Estimated by a model fitted to DFT

ML-estimated HSE06 hybrid DFT gives Br on a lattice site adjacent to a Na interstitial defect in diamond (carbon) (remark: shallow levels aren't counted) a transition level above valence band (+2/+1) of 2.08 eV. surrogate HSE06 hybrid DFT predicts that a Lu-on-Hf substitution adjacent to a K interstitial defect in baddeleyite-type hafnium oxide (remark: shallow levels aren't counted) has a transition level above valence band (+1/0) of 0.31 eV. ML-HSE06 hybrid DFT gives a Sb-on-Si substitution adjacent to a Sn-on-Si substitution in low quartz (silica) (remark: shallow levels aren't counted) a transition level above valence band (+1/-1) of 4.47 eV. ML-estimated HSE06 hybrid DFT gives I on N's site next to interstitial Na in wurtzite AlN in P63mc (remark: shallow levels aren't counted) a transition level above valence band (+1/-1) of 5.31 eV. ML-HSE06 hybrid DFT predicts that a Ba-on-Zr substitution adjacent to a Nb-on-Zr substitution in monoclinic zirconia in P21/c, #14 (remark: shallow levels aren't counted) has a transition level above valence band (-2/-3) of 4.86 eV. ML-predicted HSE06 hybrid DFT predicts that Be on Ge's site next to Y on Ge's site in zinc-blende SiGe in F-43m (an ordered alloy) (remark: shallow levels aren't counted) has a transition level above valence band (0/-1) of 0.11 eV. surrogate HSE06 hybrid DFT predicts that an As-on-O substitution adjacent to a Ge-on-Ga substitution in β-gallium oxide (remark: shallow levels aren't counted) has a transition level above valence band (+1/0) of 2.05 eV. surrogate HSE06 hybrid DFT gives an As-on-Al substitution adjacent to a Cd-on-Al substitution in alpha-alumina in R-3c, #167 (remark: shallow levels aren't counted) a transition level above valence band (+2/+1) of 0.18 eV. ML-estimated HSE06 hybrid DFT predicts that an Y-on-Hf substitution adjacent to a Li interstitial defect in monoclinic HfZrO4 (HZO) in Pc, #7 (ordered alloy structure) (remark: shallow levels aren't counted) has a transition level above valence band (+1/0) of 0.47 eV. ML-predicted HSE06 hybrid DFT predicts that an As-on-N substitution adjacent to a H interstitial defect in β-silicon nitride in P63/m, #176 (remark: shallow levels aren't counted) has a transition level above valence band (+2/+1) of 0.1 eV. ML-HSE06 hybrid DFT gives Pt on Si's site next to interstitial Fe in diamond cubic Si in Fd-3m (remark: shallow levels aren't counted) a transition level above valence band (+1/0) of 0.46 eV. estimated HSE06 hybrid DFT gives a P-on-N substitution adjacent to a Cu interstitial defect in orthorhombic Si2N2O (disilicon dinitride oxide) in Cmc21, #36 (remark: shallow levels aren't counted) a transition level above valence band (+1/-1) of 4.52 eV. ML-predicted HSE06 hybrid DFT predicts that a B-on-La substitution adjacent to a Ca-on-La substitution in hexagonal lanthanum oxide in P-3m1, #164 (remark: shallow levels aren't counted) has a transition level above valence band (0/-1) of 0.95 eV. ML-predicted HSE06 hybrid DFT gives a Si-on-Se substitution adjacent to a Sr-on-W substitution in 2H-tungsten diselenide in P63/mmc, #194 (remark: shallow levels aren't counted) a transition level above valence band (+1/0) of 0.29 eV. ML-predicted HSE06 hybrid DFT predicts that P on N's site next to interstitial Mn in wurtzite GaN in P63mc (remark: shallow levels aren't counted) has a transition level above valence band (+1/0) of 2.48 eV. estimated HSE06 hybrid DFT predicts that a Cl-on-Si substitution adjacent to a Pd-on-Si substitution in 4H-silicon carbide in P63mc, #186 (remark: shallow levels aren't counted) has a transition level above valence band (+1/0) of 1.69 eV. surrogate HSE06 hybrid DFT gives a Co interstitial defect adjacent to a Li interstitial defect in rhombohedral lanthanum aluminate in R-3c, #167 (remark: shallow levels aren't counted) a transition level above valence band (+4/+3) of 0.99 eV. ML-estimated HSE06 hybrid DFT gives a Sc-on-Sn substitution adjacent to a Ta-on-Sn substitution in rutile tin dioxide in P42/mnm, #136 (remark: shallow levels aren't counted) a transition level above valence band (+1/0) of 0.42 eV. surrogate HSE06 hybrid DFT gives F on O's site next to interstitial Cu in bixbyite In2O3 in Ia-3 (remark: shallow levels aren't counted) a transition level above valence band (+3/+2) of 1.03 eV. ML-estimated HSE06 hybrid DFT gives an In-on-Y substitution adjacent to a Mg-on-Y substitution in C-type yttrium oxide (remark: shallow levels aren't counted) a transition level above valence band (0/-1) of 1.04 eV. ML-estimated HSE06 hybrid DFT gives Lu on Zn's site next to Mo on Zn's site in wurtzite ZnO in P63mc (remark: shallow levels aren't counted) a transition level above valence band (+3/+2) of 1.4 eV. ML-predicted HSE06 hybrid DFT gives Ta on B's site next to Ti on B's site in BN in F-43m (remark: shallow levels aren't counted) a transition level above valence band (0/-1) of 4.86 eV. ML-HSE06 hybrid DFT predicts that a Hf-on-Ga substitution adjacent to a Be interstitial defect in ZB gallium arsenide (remark: shallow levels aren't counted) has a transition level above valence band (+3/+1) of 0.57 eV. estimated HSE06 hybrid DFT gives a K-on-Zn substitution adjacent to a Re-on-Zn substitution in monoclinic InGaZnO4 (IGZO) in P2/m, #10 (ordered alloy structure) (remark: shallow levels aren't counted) a transition level above valence band (+3/+2) of 1.31 eV.